None of the values below was calculated or measured; each is a machine-learned estimate of what the named method would yield. Some random noise has been added.

This section concerns the V(110)/Y2O3(110) (bixbyite structure) stack with 6.3 atoms/nm² of B between the layers (remark: this method failed a lab check: a work of adhesion's change between two substrates), whose relaxed work of separation (cost per unit area of detaching the film, with the impurity on the more favourable face) in ML-estimated r2SCAN+rVV10 is 1.93 J/m2.
When Pd(001) bonded to β-silicon nitride-type Si3N4(0001) with 1.3e15 H atoms per square centimetre in between (remark: this method failed its lab check) is treated with ML-estimated r2SCAN+rVV10, the work of separation is 1.6 J/m².
The work of separation (relaxed separated slabs minus the joined interface, per unit area, with the impurity on its preferred side) for Co(0001) on CaF2(111) (fluorite structure) with 3.9 atoms of H per square nanometre between them (remark: not checked against measurements), according to ML-estimated r2SCAN, is 0.4 J/m2.
This section concerns Nb(110) in contact with β-YF3-type YF3(010) across an interface containing B at 1/4 monolayer coverage (remark: this method failed a lab check: a work of adhesion's change between two substrates), whose relaxed work of separation (cost per unit area of detaching the film, with the impurity on the more favourable face) in ML-estimated r2SCAN+rVV10 is about 0.3 J/m2.
Applied to MnP-type NiGe(011) covered first with a sheet density of 1.3e15 B atoms per cm² and then with RuAl(110) (remark: not checked against measurements), ML-estimated r2SCAN gives the separation energy per unit area (after relaxation, impurity kept on the side that minimizes the energy) as 2.40 J/m2.
The relaxed film-substrate work of separation that ML-estimated r2SCAN+rVV10 assigns to the Nb(110)/LaOCl(001) (matlockite structure) interface with a sheet density of 1.0e15 B atoms per cm² (remark: this method failed a lab check: a work of adhesion's change between two substrates) is 0.8 J/m².
Using ML-estimated r2SCAN, we find that the separation energy per unit area (after relaxation, impurity kept on the side that minimizes the energy) for Pd(111) on X2 oxyorthosilicate-type Y2SiO5(001) with O at 4.1 atoms per nm² trapped beneath the film (remark: not checked against measurements) is 0.8 J/m2.
